Machine-learning estimates, not calculations

Crystal, Theory, Remark, Work of separation [J m-2]
HfGe2 (001) deposited on Cu3TaS4 (100), ML-estimated r2SCAN+rVV10, this method failed a lab check: work of separation, 1.19
Pnnm Zr2Se(010) on P-4m2 CdZnTe2(100) [zincblende (110)], ML-estimated r2SCAN+rVV10, this method failed a lab check: work of separation, 1.59
ZrGe2 (021) deposited on PdCoO2 (0001), ML-estimated r2SCAN+rVV10, -, 4.17
HoRh (110) deposited on ZrSiO4 (110), ML-estimated r2SCAN+rVV10, this method failed a lab check: work of separation, 1.47
W2B (211) deposited on Mg2NF (001), ML-estimated r2SCAN+rVV10, this method failed a lab check: work of separation, 1.95
Mg (10-10) deposited on Ru5Si3 (010), ML-estimated r2SCAN+rVV10, -, 2.82
Nb (111) deposited on Sb2TeSe2 (0001), ML-estimated r2SCAN+rVV10, this method failed a lab check: work of separation, 2.86
P21/m ZrS3(001) on P63/mmc Li3P(0001), ML-estimated r2SCAN+rVV10, -, 0.45